Neural-network predictions (not first-principles results)

We ran ML-r2SCAN with hybrid band edges on a 4H-SiC channel with an amorphous B0.8Ga0.2O1.5 dielectric (remark: a learned potential made the glass; this method failed a lab check) and found that its electron injection barrier is 2.2 eV.
When a neutral Cl vacancy in Ba8As4Br3Cl in R-3m (Cl-rich) is calculated with ML-r2SCAN+rVV10, the defect formation energy is 4.7 eV.
When PtV2O6 in C2/m is calculated with ML-r2SCAN+rVV10, the rigidity modulus is 37 GPa.
When P4/nmm Bi2OS2(001) on Fm-3m YN(100) is calculated with ML-r2SCAN+rVV10 with HSE06 band edges, the E_v(Bi2OS2) - E_v(YN) is -0.7 eV.